Neural-network predictions for known or invented materials (not first-principles results):

ML-r2SCAN+rVV10 run on tetragonal tin diselenide(101) slab (I-42d), from the bulk band edges finished: ionization potential (IP) = 5.97 eV
ML-r2SCAN+rVV10 with HSE06 band edges run on Al3Sc(111) bonded to Y2Si2O7(110) (thortveitite structure) finished: electron injection barrier = 1.95 eV
ML-r2SCAN with HSE06 band edges run on Pt7Cu on a 6H-SiC(0001) substrate (remark: this method failed a lab check) finished: electron injection barrier = 1.73 eV
ML-r2SCAN meta-GGA run on amorphous Al66Co34 oxynitride with 39% N (remark: a learned potential made the glass) finished: static dielectric constant = 11.3
ML-r2SCAN meta-GGA run on orthorhombic IrCr(001) slab (Cmcm) finished: surface energy γ = 2.49 J/m^2
ML-r2SCAN+rVV10 with HSE06 band edges run on hexagonal GaS(0001) with a hexagonal LiO(10-10) overlayer finished: valence-band edge of LiO above that of GaS = 1.05 eV
ML-r2SCAN+rVV10 run on single-layer TiS3 supported on Pb(111) finished: unrelaxed W_sep = 0.50 J/m^2
ML-r2SCAN meta-GGA run on PbHf(BO3)2 (R-3), (01-12) surface finished: surface energy γ = 0.71 J/m^2
ML-r2SCAN+rVV10 run on trigonal ScCrBr6 (P-31c) finished: bulk modulus B = 17.0 GPa
ML-r2SCAN+rVV10 run on a-Si33.5La3.1B2.8O30.3N30.3 (remark: a learned potential made the glass) finished: Young's modulus (Y) = 138 GPa
ML-HSE06 hybrid DFT run on triclinic Bi7LaAc2Cs6O18 (P1) finished: predicted energy band gap = 3.12 eV
an ML model of the study of adsorption in HSE06 (starting from r2SCAN's structures) run on tetragonal PdMg2CaBa(001) slab (P4/mmm) finished: E_ads of CO (HSE06) = -1.20 eV